# Machine-learning estimates for possibly hypothetical materials

1. Mo2FeTe5 in Cmcm: ML-r2SCAN+rVV10 E_form -0.16 eV per atom
2. CaSr5Cu8Zn4Ge7Au5 in P4mm: ML-r2SCAN meta-GGA bulk elastic modulus 77 GPa
3. Dy0.8Lu0.2O1.5 on top of GaN: ML-r2SCAN with hybrid band edges (remark: a learned potential made the glass; this method failed a lab check; 4f levels left out) conduction band discontinuity (barrier for electrons) 1.25 eV
4. CaSn0.5Ti0.5O3/KTaO3 on SrHfO3(001): an ML model of a dielectric-dependent hybrid + spin-orbit coupling (remark: this method failed a lab check) ΔEc (second layer relative to the first layer) -0.74 eV
5. Gd3As5O12 in P-1: ML-HSE06 hybrid DFT predicted band-gap energy 4.59 eV
6. Cr on Si(110), with segregated C: ML-r2SCAN meta-GGA interfacial energy σ 0.93 J m-2
7. ZrIr2 on AlGaN2(000-1): ML-r2SCAN with HSE06 band edges (remark: this method failed a lab check) Schottky barrier to the conduction band 1.66 eV
8. Sr7Ca2O9 in P2/m: ML-r2SCAN meta-GGA hole eff. mass 1.81 m0
9. Fr2SrMgNiH2Br4 in P213: ML-r2SCAN meta-GGA (remark: without LO-TO splitting) ω_max(Γ) 1371 cm^-1
10. NaCa2ScO4 in Cmmm: ML-r2SCAN+U E_form -3.18 eV per atom
11. ZnGa4Se5 in P-3m1, Vac(Se): ML-r2SCAN with HSE06 band edges (remark: further charges may be stable) trap level Et − Ev (0/−1) 1.17 eV
12. LaPt2 on β-Ga2O3(001): ML-r2SCAN with HSE06 band edges (remark: this method failed a lab check) Schottky barrier to the conduction band 0.15 eV